# Properties predicted by machine learning for known or invented materials (not calculations)

Formula & Theory & Remark & Result \\
\hline
P4/nmm Ba2OTe(001) on P63/mmc MoSe2(0001) & ML-r2SCAN+rVV10 with HSE06 band edges & - & VBO (Ba2OTe relative to MoSe2) 0.5 eV \\
KInTe2(110) (I4/mcm) covered by SrP(10-10) (P-62m) & ML-r2SCAN+rVV10 with HSE06 band edges & - & VBO (SrP relative to KInTe2) 1.1 eV \\
Fm-3m AgCl(100) on Cc Ga2Se3(010) & ML-r2SCAN+rVV10 with HSE06 band edges & - & VBO (AgCl relative to Ga2Se3) -0.7 eV \\
TmP(110) (F-43m) covered by TiNiSn(110) (F-43m) & ML-r2SCAN+rVV10 with HSE06 band edges & 4f levels left out & VBO (TiNiSn relative to TmP) 1.0 eV \\
4H SiC(11-20) covered by KAs(001) (P212121) & ML-r2SCAN+rVV10 with HSE06 band edges & - & VBO (KAs relative to SiC) 1.7 eV \\
LaFeO3(001) (Pnma) covered by Li3TaO4(001) (C2/c), lattice match 2 & ML-r2SCAN+rVV10 with HSE06 band edges & - & VBO (Li3TaO4 relative to LaFeO3) -1.1 eV \\
Al2O3(0001) (R-3c) covered by PbS(110) (Fm-3m) & ML-r2SCAN+rVV10 with HSE06 band edges & - & VBO (PbS relative to Al2O3) 3.0 eV \\
I4/m Ga2Te5(100) on Pnnm OsP2(010) & ML-r2SCAN+rVV10 with HSE06 band edges & - & VBO (Ga2Te5 relative to OsP2) 0.5 eV \\
P63mc CdS(11-20) on R-3m NaLuS2(10-14) & ML-r2SCAN+rVV10 with HSE06 band edges & - & VBO (CdS relative to NaLuS2) 0.0 eV \\
Pnma SrSnO3(001) on P63mc CdSe(0001)A & ML-r2SCAN+rVV10 with HSE06 band edges & - & VBO (SrSnO3 relative to CdSe) -1.9 eV \\
SnNb2O6(100) (C2/c) covered by TiS3(001) (P21/m) & ML-r2SCAN+rVV10 with HSE06 band edges & - & VBO (TiS3 relative to SnNb2O6) -0.2 eV \\
SiC(111)B (F-43m) covered by Bi2Te3(0001) (R-3m) & ML-r2SCAN+rVV10 with HSE06 band edges & - & VBO (Bi2Te3 relative to SiC) 0.3 eV \\
SnO(001) (P4/nmm) covered by Li2Se(110) (Fm-3m) & ML-r2SCAN+rVV10 with HSE06 band edges & - & VBO (Li2Se relative to SnO) -1.3 eV \\
Dy2O3(110) (Ia-3) covered by Rb2PtS2(011) (Immm) & ML-r2SCAN+rVV10 with HSE06 band edges & 4f levels left out & VBO (Rb2PtS2 relative to Dy2O3) 1.9 eV \\
F-43m BeS(100) on P21/m ZrSe3(001) & ML-r2SCAN+rVV10 with HSE06 band edges & - & VBO (BeS relative to ZrSe3) 0.0 eV \\
Fm-3m LuN(100) on R-3m CaCN2(01-12) & ML-r2SCAN+rVV10 with HSE06 band edges & - & VBO (LuN relative to CaCN2) 1.9 eV \\
WSe2(0001) (P63/mmc) covered by CuCl(100) (F-43m), lattice match 2 & ML-r2SCAN+rVV10 with HSE06 band edges & - & VBO (CuCl relative to WSe2) -0.1 eV \\
CaF2(111) (Fm-3m) covered by CaGeN2(110) (I-42d) & ML-r2SCAN+rVV10 with HSE06 band edges & - & VBO (CaGeN2 relative to CaF2) 4.7 eV \\
CaWO4(001) (I41/a) covered by SrTe(100) (Fm-3m), lattice match 3 & ML-r2SCAN+rVV10 with HSE06 band edges & - & VBO (SrTe relative to CaWO4) 4.1 eV \\
InAs(111)A (F-43m) covered by CaMg2Sb2(0001) (P-3m1) & ML-r2SCAN+rVV10 with HSE06 band edges & - & VBO (CaMg2Sb2 relative to InAs) 0.2 eV \\
CaCN2(01-12) (R-3m) covered by GeS(001) (Pnma) & ML-r2SCAN+rVV10 with HSE06 band edges & - & VBO (GeS relative to CaCN2) 1.0 eV \\
Pnma Ca3AsN(110) on Fd-3m C(110) & ML-r2SCAN+rVV10 with HSE06 band edges & - & VBO (Ca3AsN relative to C) 1.5 eV \\
MgO(100) (Fm-3m) covered by Y3GaO6(110) (Cmc21) & ML-r2SCAN+rVV10 with HSE06 band edges & - & VBO (Y3GaO6 relative to MgO) -0.1 eV \\
I41/a ZrGeO4(001) on Fd-3m La2Zr2O7(110) & ML-r2SCAN+rVV10 with HSE06 band edges & - & VBO (ZrGeO4 relative to La2Zr2O7) -0.8 eV \\
CaSe(100) (Fm-3m) covered by Ca4P2O(001) (I4/mmm) & ML-r2SCAN+rVV10 with HSE06 band edges & - & VBO (Ca4P2O relative to CaSe) 0.8 eV \\
Ga2O3(0001) (R-3c) covered by HfO2(111) (Fm-3m), lattice match 2 & ML-r2SCAN+rVV10 with HSE06 band edges & - & VBO (HfO2 relative to Ga2O3) -0.1 eV \\
Na3As(0001) (P63/mmc) covered by Ag2BaS2(10-11) (P-3m1), lattice match 2 & ML-r2SCAN+rVV10 with HSE06 band edges & - & VBO (Ag2BaS2 relative to Na3As) -0.9 eV \\
Pbcm CaNb2O4(010) on Fd-3m Si(100), fit 2 & ML-r2SCAN+rVV10 with HSE06 band edges & - & VBO (CaNb2O4 relative to Si) 0.2 eV \\
InP(110) (F-43m) covered by ZnWO4(110) (P2/c) & ML-r2SCAN+rVV10 with HSE06 band edges & - & VBO (ZnWO4 relative to InP) -2.8 eV \\
C2/m MgV2O6(001) on Fd-3m Si(111) & ML-r2SCAN+rVV10 with HSE06 band edges & - & VBO (MgV2O6 relative to Si) -2.9 eV \\
RbCaF3(110) (Pm-3m) covered by TiNb3O6(10-11) (R-3) & ML-r2SCAN+rVV10 with HSE06 band edges & - & VBO (TiNb3O6 relative to RbCaF3) 5.3 eV \\
I41/amd TbVO4(100) on R-3m UO2F2(0001) & ML-r2SCAN+rVV10 with HSE06 band edges & 4f levels left out & VBO (TbVO4 relative to UO2F2) 1.2 eV \\